Calculated results with some random noise added

Crystal & Symmetry & System & Functional & Remark & Result \\
\hline
zinc-blende InP & - & O on P's site next to a vacancy of In & approximate HSE06 & O_P–v_In(+2) can rearrange into a lower defect; O_P–v_In can rearrange into a lower defect; the host may rearrange around O_P–v_In(+2); v_In(0) can rearrange into a lower defect; the host may rearrange around v_In(0); v_In can rearrange into a lower defect & complex binding energy for total charge +2 1.26 eV \\
2H-WSe2 & - & substitutional O on the Se site and an interstitial H atom side by side & approximate HSE06 & - & binding energy with the Fermi level at mid-gap 0.15 eV \\
InGaZnO4 & P2/m & Si on the Ga sublattice immediately neighbouring a single N atom replacing O, an ordered alloy & approximate HSE06 & - & association energy for N_O(+1) + Si_Ga(+1) → N_O–Si_Ga(+2) 0.08 eV \\
SiGe, ordered as zinc blende (the real alloy is random) & - & B on Si's site next to a vacancy of Ge & approximate HSE06 & B_Si–v_Ge(-1) can rearrange into a lower defect; B_Si(-1) can rearrange into a lower defect; v_Ge(0) can rearrange into a lower defect & binding energy (positive if they attract) (B_Si(-1) + v_Ge(0) → B_Si–v_Ge(-1)) -0.16 eV \\
Al2O3 & - & F(i)(-1), corundum & approximate r2SCAN & - & long-range migration barrier (in all three dimensions) 2.18 eV \\
InGaAs2 & P-4m2 & Pt interstitial in charge state 0, ordered zinc-blende & approximate r2SCAN & - & migration barrier (in all three dimensions) 1.51 eV \\
hafnon (HfSiO4) & - & O vacancy as a nearest neighbour of the La-on-Hf substitution & approximate HSE06 & - & transition level above valence band (-2/-3) 7.66 eV \\
wurtzite ZnO & - & complex of Ag replacing a Zn atom and substitutional In on the Zn sublattice & approximate HSE06 & - & E_C − ε(+1/0) 1.62 eV \\
wurtzite BeO & - & B_Be-F_O complex & approximate HSE06 & B_Be–F_O can rearrange into a lower defect & +1/0 level relative to the VBM 6.18 eV \\
wurtzite AlN & - & Be in place of one Al atom paired with Si substituting for Al & approximate HSE06 & - & ε(+1/0) measured down from the conduction band edge 5.06 eV \\
rutile SnO2 & P42/mnm & Ga replacing a Sn atom next to substitutional N on the O sublattice & approximate HSE06 & - & binding energy in the neutral charge state 0.44 eV \\
β-Ga2O3 & - & Fe substituting for Ga next to a single Zr atom replacing Ga & approximate HSE06 & - & binding energy of the neutral pair 1.17 eV \\
alpha-quartz SiO2 & P3221 & B on Si's site next to C on Si's site & approximate HSE06 & - & binding energy (positive if they attract) (between neutral defects) 1.27 eV \\
bulk 2H-MoS2 & - & Re at a Mo site paired with a V_S vacancy & approximate HSE06 & the donor level of Re_Mo is probably too deep & fixed-charge binding energy (q = -1) 0.81 eV \\
quartz-type GeO2 & - & P on the Ge sublattice as a nearest neighbour of a single Si atom replacing Ge & approximate HSE06 & - & binding energy in the neutral charge state 0.22 eV \\
MgO & Fm-3m & Ti on the Mg sublattice as a nearest neighbour of one H atom in an interstitial position & approximate HSE06 & - & binding energy for Ti_Mg(0) + H_i(-1) → Ti_Mg–H_i(-1) 1.05 eV \\
beta-SiC & - & B occupying one Si site paired with Al on the Si sublattice at nearest-neighbour distance & approximate HSE06 & Al_Si(0) may not be converged & binding energy (positive if they attract) (between neutral defects) 0.37 eV \\
diamond-cubic Ge & Fd-3m & indium in place of one germanium atom paired with tin on the germanium site & approximate HSE06 & - & binding energy (positive if they attract) (In_Ge(-1) + Sn_Ge(0) → In_Ge–Sn_Ge(-1)) 0.06 eV \\
silicon & - & Au_Si-Bi_Si complex & approximate HSE06 & - & transition level for +1/0 relative to the VBM 0.29 eV \\
wurtzite GaN & - & nearest-neighbour pair of the Mn_Ga substitutional defect and one As atom in place of a host N atom & approximate HSE06 & - & transition level above valence band (+2/+1) 0.97 eV \\
diamond & - & As on C's site next to B on C's site & approximate HSE06 & - & binding energy (positive if they attract) (As_C(+1) + B_C(-1) → As_C–B_C(0)) 0.98 eV \\
β-Si3N4 & - & nearest-neighbour configuration of the H interstitial and a single O atom replacing N & approximate HSE06 & the host may rearrange around O_N–H_i(-4); some electrons of O_N–H_i(-4) may be the host's own; O_N–H_i(-4) may not be converged; the host may rearrange around O_N(-3); some electrons of O_N(-3) may be the host's own & fixed-charge binding energy (q = -4) -0.65 eV \\
zinc-blende ZnS & - & +1 state of In_i & approximate HSE06 & - & migration barrier (in all three dimensions) 0.15 eV \\
anatase TiO2 & - & nearest-neighbor pair of N substituting for O and Al at a Ti site & approximate HSE06 & - & distance of the +4/+1 level below the conduction band 1.39 eV \\